Surrogate-model predictions (not simulated directly).

According to ML-HSE06, C16H16O3 (P-1) has an estimated bandgap energy of 3.8 eV.
According to an ML model of the study of adsorption in HSE06 (starting from r2SCAN's structures), the (110) surface of Sc2GeO5 (Pnnm) has a HSE06 ΔE_ads(O) of 3.2 eV.
According to ML-r2SCAN+rVV10 with HSE06 band edges, a P-3m1 ZrS2 (0001)/I-42d CdSnP2 (101) heterostructure has a valence band offset E_v(ZrS2) − E_v(CdSnP2) of -1.0 eV.
According to ML-r2SCAN, the (101) surface of Sr3Ca3Cu2 (P1) has an E_ad of F using r²SCAN of -3.3 eV.